Wherever a method is named below, the value is a machine-learned estimate of what it would give, not a calculation or measurement. Some random noise has been added.

For the E_b (neutral defects, positive = bound) for Ru_Si–Hf_i in zinc-blende GeSi (an ordered alloy), the estimated HSE06 value is about 2.11 eV.
What does estimated HSE06 give for the capture energy (drop in energy on adding one neutral interstitial to the neutral cluster) of the Li interstitial held at the vacancy-dopant cluster Bi4V in α-Ge? 0.4 eV.
Within the estimated HSE06 approximation, the binding energy (positive if they attract) (between neutral defects) for the B-Mo pair (Bᵢ–Moᵢ) in Si takes the value 1.8 eV.
For a monovacancy with two P substituted in its first shell in diamond cubic silicon with the Na_i defect attached, the trapping energy (energy released when the neutral cluster binds one more neutral interstitial) expected from estimated HSE06 is about 2.6 eV.
Q: What is the estimated HSE06 interstitial binding energy (relative to the existing neutral cluster and a distant neutral interstitial, positive if bound) for one F atom in an interstitial position held at the vacancy-centred N4V cluster in Si? A: 1.7 eV.
For a vacant site bordered by one Ga and two B in substitutional positions in Ge (germanium) (remark: all defects neutral), the total vacancy-dopant binding energy at the estimated HSE06 level of theory is 0.8 eV.
Modelling a Pd_Si-Sc_i pair in diamond cubic elemental silicon (Fd-3m) with estimated HSE06, one finds that the complex binding energy (neutral pair from neutral constituents, isolated defects minus complex) is 1.79 eV.
Estimated HSE06 pair binding energy (positive means attraction) for neutral pair from neutral constituents for the (Ge_Si + N_Si) complex in diamond cubic Si (Fd-3m): 0.5 eV.
For As on Ge's site next to Au on Ge's site in diamond-cubic Ge (Fd-3m), the binding energy E_b (positive means attraction) for neutral defects at the estimated HSE06 level of theory is 0.9 eV.
For a complex of the vanadium interstitial and a substitutional Cr impurity in Si-I, estimated HSE06 gives the association energy for neutral pair from neutral constituents (energy released on pairing) as 2.98 eV.
Estimated trap binding energy (last interstitial only, all species neutral, positive if trapped) for diamond cubic elemental silicon containing the Co_i defect attached to the As4V cluster (estimated HSE06): about 1.8 eV.
